Neural-network predictions for real and hypothetical materials:

With ML-r2SCAN+rVV10, we obtain for BaLaAuTe<sub>2</sub>Se (Cmcm) an E<sub>form</sub> of -1.60 eV per atom.
With ML-DFT (PBEsol), we obtain for In<sub>2</sub>AgBi<sub>2</sub>Cl<sub>13</sub> (P-1) an E<sub>form</sub> of -1.04 eV per atom.